intermetallic CdBi2 (No. 96), Cd vacancy diffusion, ion charge: 2, path: the easiest
functional: ML-HSE06 on a learned potential's paths
activation barrier for hopping: 0.66 eV

NaTa3O8 (sodium tantalum oxide) (No. 14), Na vacancy diffusion, ion charge: 3, path: the easiest
functional: ML-r2SCAN+U on a learned potential's paths
activation barrier for hopping: 1.61 eV

Ti3NbGe2 (titanium niobium germanide) (No. 166), Ti vacancy diffusion, path: the easiest
functional: ML-r2SCAN on a learned potential's paths
activation barrier for hopping: 1.14 eV

V2Nb4In3Te3 (C2/c), Nb migration by the vacancy mechanism, path: the easiest
functional: ML-r2SCAN on a learned potential's paths
activation barrier for hopping: 2.37 eV

Al4SiO8 (No. 4), O vacancy diffusion, ion charge: -2, path: the easiest
functional: ML-HSE06 on a learned potential's paths
activation barrier for hopping: 1.31 eV

Sc2Mg5Zr (I4/mmm), Zr migration by the vacancy mechanism, path: the easiest
functional: ML-r2SCAN on a learned potential's paths
activation barrier for hopping: 1.30 eV

Rb2TiO3 (rubidium titanium oxide) (No. 217), Rb vacancy diffusion, ion charge: 3, path: the easiest
functional: ML-r2SCAN on a learned potential's paths
activation barrier for hopping: 0.46 eV

RuRh (P213), Ru migration by the vacancy mechanism, path: the easiest
functional: ML-r2SCAN on a learned potential's paths
activation barrier for hopping: 2.12 eV

Co24TaSe50 (cobalt tantalum selenide) (No. 12), Ta vacancy diffusion, path: the easiest
functional: ML-r2SCAN+rVV10 on a learned potential's paths
activation barrier for hopping: 2.73 eV

Fe (P63/mmc), Fe migration by the vacancy mechanism, path: the easiest
functional: ML-r2SCAN on a learned potential's paths
activation barrier for hopping: 0.61 eV

In4Ga2S9 (indium gallium sulfide) (No. 29), S vacancy diffusion, ion charge: -2, path: the easiest
functional: ML-HSE06 on a learned potential's paths
activation barrier for hopping: 1.11 eV

PoZrO4 (No. 2), O vacancy diffusion, ion charge: -2, path: the easiest
functional: ML-r2SCAN on a learned potential's paths
activation barrier for hopping: 0.67 eV

CaO (calcium oxide) (No. 225), Ca vacancy diffusion, ion charge: 2, path: the easiest
functional: ML-r2SCAN+U on a learned potential's paths
activation barrier for hopping: 2.10 eV

CdAl4O9 (cadmium aluminum oxide) (No. 85), Cd vacancy diffusion, ion charge: 2, path: the easiest
functional: ML-HSE06 on a learned potential's paths
activation barrier for hopping: 1.87 eV

CsRe(PO4)2 (No. 147), O vacancy diffusion, ion charge: -2, path: the easiest
functional: ML-HSE06 on a learned potential's paths
activation barrier for hopping: 0.98 eV

intermetallic Pd4Cu5Al (No. 166), Cu_i diffusion, path: the easiest
functional: ML-r2SCAN on a learned potential's paths
activation barrier for hopping: 0.25 eV